Output of a DFT surrogate for possibly hypothetical materials (not calculations):

BSi6Ti2 [C222]; ML-DFT (r2SCAN); Poisson ratio (ν): 0.148
In5Sb3 [I4/mcm]; ML-r²SCAN+rVV10; Poisson ratio (ν): 0.396
chalcopyrite MgSb2Sn; ML-r²SCAN+rVV10; Poisson ratio (ν): 0.316
Al5CdSe4 [P-31m]; ML-DFT (r2SCAN); Poisson ratio (ν): 0.292
B4CrLa [Pbam]; ML-DFT (r2SCAN); Poisson ratio (ν): 0.132
LaYRuIr [F-43m]; ML-DFT (r2SCAN); Poisson ratio (ν): 0.361
CuIn3Te4 [Amm2]; ML-r²SCAN+rVV10; Poisson ratio (ν): 0.300
In3Lu2P5 [P2/m]; ML-r²SCAN+rVV10; Poisson ratio (ν): 0.264